Properties predicted by machine learning for known or invented materials:

Formula & Space group & Case & Method & Remark & Result \\
\hline
Bi$_{4}$Ba$_{3}$O$_{12}$ & Cmcm & - & ML-DFT-r2SCAN & - & ΔE$_{f}$ -1.73 eV atom⁻¹ \\
Sc$_{6}$Er$_{5}$S$_{10}$ & P6$_{3}$/mmc & - & ML-DFT-HSE06 & 4f levels left out & estimated VBM–CBM gap 0.00 eV \\
AlTaTiN & P-6m2 & - & ML-DFT-r2SCAN & - & modulus of rigidity 122 GPa \\
a-SrO-SiO$_{2}$-Y$_{2}$O$_{3}$ (molar ratio 47.7:38.6:13.6) & - & - & ML-DFT-r2SCAN & a learned potential made the glass & formation energy per atom -3.32 eV atom⁻¹ \\
Sc$_{2}$CdO$_{4}$ & Cmcm & (010) facet, from the bulk band edges & ML-DFT-r2SCAN & - & E$_{vac}$ − E$_{VBM}$ 6.38 eV \\
Ti3AgPd2Ga3 & Cmcm & (110) surface & ML-DFT-r2SCAN & - & surface formation energy 1.57 J m⁻² \\
MoTe$_{2}$ monolayer supported on NiSi$_{2}$(111) & - & - & ML-r²SCAN+rVV10 with HSE06 band edges & this method failed a lab check & electron barrier height 0.61 eV \\
GaIn$_{3}$As$_{4}$ & P-43m & Ga vacancy (V$_{Ga}$), in the growth that favours it most & ML-r²SCAN+rVV10 with HSE06 band edges & further charges may be stable & defect formation energy E^f for a mid-gap Fermi level 2.32 eV \\
Cd$_{5}$P$_{3}$O$_{12}$Br & P6$_{3}$/m & - & ML-DFT-r2SCAN & - & electron effective mass 0.37 m0 \\
Pt$_{3}$Sn(111)–Ta$_{3}$N$_{5}$(110) interface & - & - & ML-r²SCAN+rVV10 with HSE06 band edges & - & electron barrier height 0.72 eV \\
SiGe(110)/TiB$_{2}$ interface & - & - & ML-DFT-r2SCAN & - & interface energy 2.04 J m⁻² \\
Fd-3m MgRh2O4(110) on I4mm BaSrTi2O6(100) [perovskite (110)], fit 2 & - & - & ML-r²SCAN+rVV10 & this method failed a lab check & ideal work of separation (W$_{sep}$) 2.76 J m⁻² \\
diamond(110)/Nb interface & - & - & ML-r²SCAN with HSE06 band edges & this method failed a lab check & electron barrier height 4.41 eV \\
MgV$_{2}$O$_{6}$(001)/YN(100) & - & - & ML-r²SCAN+rVV10 with HSE06 band edges & - & valence-band offset (MgV$_{2}$O$_{6}$ minus YN) -2.67 eV \\
Ni$_{3}$Fe & Pmmm & - & ML-DFT-r2SCAN & - & intraband plasma frequency 6.68 eV \\
Sr$_{5}$As$_{2}$O$_{2}$ & Ima2 & at 300 K & ML-DFT-r2SCAN & - & lattice thermal conductivity κ$_{pure}$ of isotopically pure material 1.17 W m-1 K-1 \\
Ca$_{3}$VN$_{3}$(001)/cubic GaN(111)A & - & - & ML-r²SCAN+rVV10 with HSE06 band edges & - & valence-band offset (Ca$_{3}$VN$_{3}$ minus GaN) 1.10 eV \\
Ga$_{2}$NbBa$_{3}$C$_{2}$ & P3m1 & - & ML-DFT-r2SCAN & - & B$_{0}$ 39.6 GPa \\
Ga$_{2}$O$_{3}$ & R-3c & H interstitial defect (H$_{i}$) & ML-DFT-HSE06 & further charges may be stable & trap level E$_{t}$ − E$_{v}$ (0/+1) 4.60 eV \\
C$_{10}$H$_{16}$ZnO$_{14}$ & P2/m & - & ML-DFT-HSE06 & - & estimated VBM–CBM gap 4.05 eV \\
Li$_{3}$NaRa$_{3}$BaH$_{12}$ & Iba2 & - & ML-DFT-r2SCAN & - & Tr(κ$_{L}$)/3 of the isotopically pure material at 300 K (BTE, r2SCAN functional) 2.27 W m-1 K-1 \\
interface of In$_{0.125}$Ga$_{0.875}$As$_{0.125}$Sb$_{0.875}$ with GaP$_{0.0625}$Sb$_{0.9375}$ grown on InAs(001) & - & - & ML-HSE06 with spin–orbit coupling & this method failed a lab check & valence-band offset (In$_{0.125}$Ga$_{0.875}$As$_{0.125}$Sb$_{0.875}$ minus GaP$_{0.0625}$Sb$_{0.9375}$) 0.01 eV \\
CdFe2GeN4 & I-42m & (110) surface & ML-r²SCAN+rVV10 & - & surface formation energy 1.86 J m⁻² \\
TaHfCN & Cmmm & - & ML-DFT-r2SCAN & - & intraband plasma frequency 7.06 eV \\